VFeCo2Si2Te4Mo2 (space group Pmn2_1) | ML-r2SCAN+rVV10 | compression modulus: 64 GPa
Cs2Mg3Cl8 (space group R-3m) | ML-DFT (r2SCAN) | compression modulus: 21 GPa